Values estimated by a neural network for materials that may not exist (not simulated directly).

With an ML model of the study of a defect (r2SCAN, against HSE06's band edges), we obtain for a nitrogen-on-sulfur substitution in CaZnOS (space group P63mc, No. 186) (remark: further charges may be stable) a defect's formation energy in mid-gap, under the growth that favours it of 2.10 eV. Calculations on Ge/In0.1875Al0.8125As0.75Sb0.25, pseudomorphic on In0.375Al0.625As(001) with ML-HSE06+SOC (remark: this method failed a lab check) yield an electron barrier from the first layer into the second of 0.54 eV. Calculations on a vanadium-on-aluminum substitution in Ag2Al2SeS3 (space group C2, No. 5) (at the allowed chemical potentials that minimize its formation energy) with ML-r2SCAN with HSE06 band edges (remark: further charges may be stable) yield a formation energy with Fermi level in mid gap of 0.67 eV. Calculations on MgS0.8125Te0.1875/AlAs0.6875Sb0.3125 on Zn0.5Cd0.5Te(001) with ML-HSE06+SOC (remark: this method failed a lab check) yield an electron barrier from the first layer into the second of -0.30 eV. With ML-HSE06, we obtain for Mg8Co4TeW3O24 (space group Cm, No. 8) an electronic permittivity of 4.10. With ML-r2SCAN+U+rVV10, we obtain for Cs2SrMnCl6 (space group Fm-3m) a mean electron effective mass of 2.57 electron masses. With ML-r²SCAN, we obtain for the ZrB12/GaP(110) interface an interface energy of 1.50 J/m². With ML-r2SCAN+U+rVV10, we obtain for InNiO(VO4) (space group P-1) a predicted band gap of 2.63 eV. With ML-r2SCAN+rVV10, we obtain for the 1L-MoSi2N4/IrO2(110) interface a unrelaxed work of separation of 0.51 J/m². Calculations on CaAs2Se4 (space group P41212, No. 92) with ML-r²SCAN yield a predicted band gap of 1.39 eV. With ML-HSE06, we obtain for a strontium-on-silver substitution in Ag2W2O7 (space group P-1, No. 2) (remark: further charges may be stable) a transition level above valence band (+1/0) of 2.61 eV. Calculations on Se on Br's site in ZrNBr (space group R-3m) with ML-r2SCAN+rVV10 with HSE06 band edges (remark: further charges may be stable) yield a transition level above valence band (0/-1) of 0.55 eV.